Surrogate-model predictions

We ran estimated r2SCAN+rVV10 on Sn(100) (I4$_{1}$/amd) on a PtP$_{2}$(110) (Pa$\bar{3}$) substrate (remark: this method failed a lab check: work of separation) and found that its work of interfacial separation is 1.73 J m⁻².
We ran estimated r2SCAN+rVV10 on CdTe(110) (F$\bar{4}$3m) on a CuCl(110) (F$\bar{4}$3m) substrate and found that its work of interfacial separation is 0.2 J m⁻².
When Ti$_{3}$AlC(100) (Pm$\bar{3}$m) on a Nb$_{3}$B$_{2}$(100) (P4/mbm) substrate is calculated with estimated r2SCAN+rVV10, the work of interfacial separation is 4.52 J m⁻².
We ran estimated r2SCAN+rVV10 on KSmS$_{2}$(0001) (R$\bar{3}$m) on a Bi$_{2}$S$_{3}$(100) (Pnma) substrate and found that its work of interfacial separation is 0.32 J m⁻².
We ran estimated r2SCAN+rVV10 on ZnAl$_{2}$Se$_{4}$(100) (I$\bar{4}$) on a TiO$_{2}$(112) (I4$_{1}$/amd) substrate and found that its work of interfacial separation is 0.72 J m⁻².
When HoMg(110) (Pm$\bar{3}$m) on an Ag(111) (Fm$\bar{3}$m) substrate is calculated with estimated r2SCAN+rVV10, the work of interfacial separation is 2.21 J m⁻².
When Fm-3m Co2MnSn(111) on Cmcm CaAg(001) is calculated with estimated r2SCAN+rVV10, the work of interfacial separation is 2.68 J m⁻².
When CuBSe$_{2}$(103) (I$\bar{4}$2d) on a CdS(11$\bar{2}$0) (P6$_{3}$mc) substrate is calculated with estimated r2SCAN+rVV10, the work of interfacial separation is 0.68 J m⁻².
We ran estimated r2SCAN+rVV10 on Ni$_{3}$B(010) (Pnma) on a C(0001) (P6$_{3}$/mmc) substrate and found that its work of interfacial separation is 1.36 J m⁻².
We ran estimated r2SCAN+rVV10 on CaAg(010) (Cmcm) on a Pd$_{13}$Te$_{3}$(111) (Fd$\bar{3}$m) substrate and found that its work of interfacial separation is 2.95 J m⁻².
We ran estimated r2SCAN+rVV10 on YCuO$_{2}$(11$\bar{2}$0) (P6$_{3}$/mmc) on an InP(100) (F$\bar{4}$3m) substrate and found that its work of interfacial separation is 1.26 J m⁻².
When Cmcm ScSi(111) on P63/mmc GaSe(0001) is calculated with estimated r2SCAN+rVV10 (remark: this method failed a lab check: work of separation), the work of interfacial separation is 0.44 J m⁻².
When Au(111) (Fm$\bar{3}$m) on a TiAl$_{3}$(001) (I4/mmm) substrate is calculated with estimated r2SCAN+rVV10, the work of interfacial separation is 3.39 J m⁻².
When HfB$_{2}$(11$\bar{2}$0) (P6/mmm) on a Sc$_{2}$C(0001) (P$\bar{3}$m1) substrate is calculated with estimated r2SCAN+rVV10, the work of interfacial separation is 3.45 J m⁻².
We ran estimated r2SCAN+rVV10 on I4/mmm Pt2Si(101) on C2/c Bi2Ti4O11(201) (remark: this method failed a lab check: work of separation) and found that its work of interfacial separation is 0.88 J m⁻².
We ran estimated r2SCAN+rVV10 on P6/mmm MgB2(10-10) on Pmmn Ag3Sn(001) and found that its work of interfacial separation is 1.71 J m⁻².